{"compound": "Al0.375Ga0.625As0.8125P0.1875/Al0.6875Ga0.3125As0.875P0.125 on GaAs(001)", "method": "ML-HSE06 + SOC", "remark": "this method failed a lab check", "Ec(Al0.6875Ga0.3125As0.875P0.125) - Ec(Al0.375Ga0.625As0.8125P0.1875) [eV]": -0.12}
{"compound": "Cu4Dy3As4Se6", "space_group": "P222", "system": "(3 1 1) slab", "method": "ML-r2SCAN+rVV10", "workfunction [eV]": 4.64}
{"compound": "body-centered cubic Nb(110) on top of B1 MgO(100)", "method": "ML-r2SCAN+rVV10", "remark": "this method failed a lab check", "W_sep [J m-2]": 0.88}
{"compound": "BaFe2Sb2F12", "space_group": "R3m", "method": "ML-DFT-HSE06", "predicted electronic band gap [eV]": 3.13}
{"compound": "Rb2Sn4SCl8", "space_group": "I4/m", "method": "ML-HSEsol", "formation energy from the elements [eV/atom]": -1.29}
{"compound": "PbFr2Br2Cl2", "space_group": "I4/mmm", "method": "ML-DFT-HSE06", "predicted electronic band gap [eV]": 3.36}
{"compound": "Ni2Na3O6", "space_group": "C2/m", "method": "ML-DFT-HSE06", "predicted electronic band gap [eV]": 1.72}
{"compound": "GaAgMnCl6", "space_group": "P-31c", "method": "ML-r2SCAN+U", "me* [m₀]": 0.57}
{"compound": "TaAuTl2S4", "space_group": "Fddd", "method": "ML-r2SCAN+rVV10", "formation energy from the elements [eV/atom]": -0.68}
{"compound": "Ta2NiF12", "space_group": "P-1", "method": "ML-r2SCAN+U", "bulk modulus B [GPa]": 21.5}
{"compound": "GdScO3", "space_group": "Pnma", "system": "(100) surface, from the bulk band edges", "method": "ML-DFT-r2SCAN", "ionization potential [eV]": 6.35}
{"compound": "Sc3LaLi2Sb2S10", "space_group": "Pnma", "method": "ML-DFT-r2SCAN", "effective mass (holes) [m₀]": 1.51}
{"compound": "Sn7Ni7Cu14Ti11S30", "space_group": "P1", "method": "ML-DFT-HSE06", "predicted electronic band gap [eV]": 0.85}
{"compound": "Ho2NBr3", "space_group": "P-1", "method": "ML-r2SCAN+rVV10 and HSE06", "high-frequency dielectric constant": 4.05}
{"compound": "GaAu3CuTh3CaAs3", "space_group": "P6_3/mmc", "method": "ML-DFT-r2SCAN", "predicted electronic band gap [eV]": 0.00}
{"compound": "BiTaO4", "space_group": "Pnna", "system": "neutral Ta vacancy, Ta-rich", "method": "ML-DFT-r2SCAN", "E_f [eV]": 15.52}
{"compound": "Fe81B12N7 glass", "method": "ML-DFT-r2SCAN", "remark": "a learned potential made the glass; the modulus is about 15% above a fully relaxed glass's", "E [GPa]": 161}
{"compound": "ZnCuTe2Pt2", "space_group": "R-3m", "method": "ML-DFT-PBEsol", "predicted electronic band gap [eV]": 0.00}
{"compound": "HfSiS/monolayer ZrS3", "method": "ML-r2SCAN+rVV10 with HSE06 band edges", "remark": "this method failed a lab check", "Schottky barrier Φn [eV]": 0.19}
{"compound": "Nb(110) on PtSi(210) (MnP structure)", "method": "ML-r2SCAN+rVV10", "remark": "this method failed a lab check", "W_sep [J m-2]": 3.73}
{"compound": "AlSiP", "space_group": "P3m1", "system": "substitutional Sn on the P site (Sn_P), Δμ at the growth limit of lowest defect ΔHf", "method": "ML-r2SCAN with HSE06 band edges", "remark": "further charges may be stable", "formation energy with the Fermi level at midgap [eV]": 1.54}
{"compound": "GaYF6", "space_group": "R-3", "system": "pair of Y_Ga and Ga_Y antisite defects, charge: 0", "method": "ML-r2SCAN+rVV10", "antisite pair formation energy (nearby sites) [eV]": 1.74}
{"compound": "Cu3Au(111) on an YAlO3(001) substrate", "method": "ML-r2SCAN+rVV10 with HSE06 band edges", "Schottky barrier Φn [eV]": 3.69}
{"compound": "Ho2Si2S7", "space_group": "P21/c", "system": "at 300 K", "method": "ML-DFT-r2SCAN", "κ_lat without phonon-isotope scattering [W m-1 K-1]": 1.35}